Machine-learning estimates, not calculations

At the ML-predicted hybrid DFT (HSE06) level, a defect pair of a Na atom occupying an Al lattice site and a P atom occupying an O lattice site (Na_Al–P_O) in corundum (aluminum oxide) (remark: shallow levels aren't counted) shows a (2−/3−) thermodynamic transition level above the valence band edge of 4.85 eV.